These calculated values have been blurred a little, so none is exact

compound & symmetry & case & theory & remark & result \\
\hline
hexagonal La2O3 & - & bromine hopping between interstitial positions, q = +1 & approximate DFT (r2SCAN) & - & migration energy for two-dimensional diffusion in the (0 0 1) plane 2.43 eV \\
o-HfO2 & Pca21 & pair made of interstitial hydrogen and substitutional scandium on the hafnium site & approximate hybrid DFT (HSE06) & - & binding energy Eb (positive = bound) for Sc_Hf^{1-} + H_i^{1+} → (Sc_Hf–H_i)^{0} 0.49 eV \\
Si & - & pair made of sulfur at a substitutional site and platinum at a substitutional site & approximate hybrid DFT (HSE06) & - & binding energy Eb (positive = bound) for Fermi level at the conduction band minimum 1.96 eV \\
AlN & - & manganese hopping between interstitial positions, q = +1 & approximate hybrid DFT (HSE06) & The lowest form's or the saddle's largest moves, in the smaller cell and then in HSE06, add up to over 0.8 Å, so HSE06's value is less sure; At the highest saddle the closed shell isn't the lowest electronic state; If the spin changes on the way, to 4 unpaired electrons, the barrier in r2SCAN could be as low as 0.92 eV; If the spin changes on the way, to 4 unpaired electrons, the barrier in HSE06 could be as low as 0.72 eV; If the spin changes on the way, to 2 unpaired electrons, the barrier in r2SCAN in the smaller cell could be as low as 1.69 eV & migration energy for two-dimensional diffusion in the (0 0 1) plane 2.74 eV \\
GaN & - & pair made of substitutional oxygen on the nitrogen site and substitutional carbon on the gallium site & approximate hybrid DFT (HSE06) & - & binding energy Eb (positive = bound) for neutral pair from neutral constituents 1.48 eV \\
bixbyite Sc2O3 & - & pair made of an oxygen vacancy and substitutional fluorine on the oxygen site & approximate hybrid DFT (HSE06) & - & donor level (0/1+) above Ev 4.88 eV \\
rhombohedral LiTaO3 & - & gold hopping between interstitial positions, q = +3 & approximate hybrid DFT (HSE06) & - & 3D migration barrier 1.89 eV \\
ZnO & - & pair made of an oxygen vacancy and substitutional copper on the zinc site & approximate hybrid DFT (HSE06) & - & transition level (1−/1+) above Ev 2 eV \\
GaP & - & pair made of substitutional tellurium on the phosphorus site and substitutional nitrogen on the phosphorus site & approximate hybrid DFT (HSE06) & - & binding energy Eb (positive = bound) for Fermi level at the valence band maximum 0.04 eV \\
α-Al2O3 & R-3c & Ca on Al's site next to Hf on Al's site & approximate hybrid DFT (HSE06) & - & binding energy Eb (positive = bound) for Ca_Al^{1-} + Hf_Al^{1-} → (Ca_Al–Hf_Al)^{2-} -0.1 eV \\
4H-SiC & P63mc & pair made of substitutional scandium on the silicon site and substitutional sulfur on the carbon site & approximate hybrid DFT (HSE06) & at or just beyond a band edge in HSE06 & transition level (1−/1+) above Ev 3.01 eV \\
monoclinic ordered Hf0.5Zr0.5O2 & Pc & pair made of substitutional tungsten on the hafnium site and substitutional lanthanum on the zirconium site, ordered alloy phase & approximate hybrid DFT (HSE06) & some electrons of La_Zr–W_Hf(-4) may be the host's own; some electrons of W_Hf(-3) may be the host's own & binding energy Eb (positive = bound) for La_Zr^{1-} + W_Hf^{3-} → (La_Zr–W_Hf)^{4-} -0.42 eV \\
monoclinic ZrO2 & P21/c & pair made of interstitial hydrogen and substitutional chlorine on the oxygen site & approximate hybrid DFT (HSE06) & the host may rearrange around Cl_O(+3) & binding energy Eb (positive = bound) for Cl_O^{3+} + H_i^{1+} → (Cl_O–H_i)^{4+} -0.22 eV \\
h-BN & P63/mmc & C on B's site next to C on B's site & approximate hybrid DFT (HSE06) & - & binding energy Eb (positive = bound) for C_B^{1+} + C_B^{1+} → (C_B–C_B)^{2+} -1.54 eV \\
2H-MoS2 & - & pair made of substitutional titanium on the molybdenum site and substitutional nitrogen on the sulfur site & approximate hybrid DFT (HSE06) & - & binding energy Eb (positive = bound) for Fermi level at the valence band maximum -0.08 eV \\
zinc-blende InP & F-43m & O on P's site next to a vacancy of P & approximate hybrid DFT (HSE06) & the host may rearrange around O_P–v_P(+2); the host may rearrange around O_P–v_P(0) & transition level (0/2+) above Ev 0.74 eV \\
bixbyite Y2O3 & - & tantalum hopping between interstitial positions, q = +2, unpaired electrons: 3 & approximate DFT (r2SCAN) & If the spin changes on the way, to 1 unpaired electrons, the barrier in r2SCAN could be as low as 2.12 eV; If the spin changes on the way, to 1 unpaired electrons, the barrier in HSE06 could be as low as 2.26 eV & 3D migration barrier 2.86 eV \\
SnO2 & P42/mnm & As migration by the interstitial mechanism, rutile, charge +5 & approximate hybrid DFT (HSE06) & - & migration barrier Em in the [0 0 1] direction 1.13 eV \\
monoclinic InGaZnO4 & P2/m & pair made of the oxygen self-interstitial and the oxygen self-interstitial, ordered alloy phase & approximate hybrid DFT (HSE06) & - & binding energy Eb (positive = bound) for O_i^{2-} + O_i^{0} → (O_i–O_i)^{2-} 0.65 eV \\
Ge & - & antimony–vacancy pair (E center) & approximate hybrid DFT (HSE06) & - & binding energy Eb (positive = bound) for Sb_Ge^{1+} + V_Ge^{1-} → (Sb_Ge–V_Ge)^{0} 1.12 eV \\
ZnSe & - & pair made of interstitial hydrogen and substitutional nitrogen on the selenium site & approximate hybrid DFT (HSE06) & - & binding energy Eb (positive = bound) for Fermi level at the valence band maximum 1.98 eV \\
α-quartz GeO2 & - & ruthenium hopping between interstitial positions, q = +2, unpaired electrons: 2 & approximate hybrid DFT (HSE06) & If the spin changes on the way, to 4 unpaired electrons, the barrier in r2SCAN could be as low as 0.44 eV; If the spin changes on the way, to 4 unpaired electrons, the barrier in HSE06 could be as low as 0.42 eV & migration barrier Em in the [0 0 1] direction 1.06 eV \\
2H-WS2 & P63/mmc & pair made of interstitial hydrogen and substitutional niobium on the tungsten site & approximate hybrid DFT (HSE06) & - & binding energy Eb (positive = bound) for Fermi level at the valence band maximum 0.68 eV \\
BeO & P63mc & Br migration by the interstitial mechanism, wurtzite, charge -1 & approximate hybrid DFT (HSE06) & - & 3D migration barrier 2.46 eV \\
bixbyite In2O3 & - & tungsten hopping between interstitial positions, q = +6 & approximate hybrid DFT (HSE06) & r2SCAN's barrier changed by -1.14 eV from the smaller supercell to the larger, so it may not be converged in the cell's size; In r2SCAN a form with the displaced host atom further from the guest, or the host further rearranged, lies up to 1.2 eV below the lowest compact form & 3D migration barrier 2.06 eV \\
beta-Si3N4 & P63/m & pair made of substitutional titanium on the silicon site and substitutional aluminum on the silicon site & approximate hybrid DFT (HSE06) & - & binding energy Eb (positive = bound) for Al_Si^{1-} + Ti_Si^{1-} → (Al_Si–Ti_Si)^{2-} -0.7 eV \\
TiN & - & diffusion of the O_N-V_N complex & approximate DFT (r2SCAN) & - & 3D migration barrier 3.16 eV \\
garnet Y3Al5O12 & - & ruthenium hopping between interstitial positions, q = +1, unpaired electrons: 1 & approximate hybrid DFT (HSE06) & - & migration barrier Em in the [1 1 1] direction 1.33 eV \\
ZnTe & - & hafnium hopping between interstitial positions, q = +2 & approximate hybrid DFT (HSE06) & - & 3D migration barrier 0.78 eV \\
diamond-cubic C & - & copper hopping between interstitial positions, q = 0, unpaired electrons: 1 & approximate DFT (r2SCAN) & - & 3D migration barrier 0.31 eV \\